Estimated by a model fitted to DFT

According to ML-predicted HSE06, one C atom in place of a host O atom immediately neighbouring W occupying one Hf site in m-HfO2 (remark: shallow levels aren't counted) has a +4/0 level relative to the VBM of 2.34 eV.

According to ML-estimated HSE06, a complex of La substituting for Si and substitutional P on the Si sublattice in diamond cubic Si (Fd-3m) (remark: shallow levels aren't counted) has a +1/0 ionization level above the VBM of 0.33 eV.